# Machine-learning estimates for materials that may not exist (not simulated directly)

[ML-r²SCAN] YAl₂B₂₈ (P1), (4̄11) facet: specific surface energy = 2.32 J/m2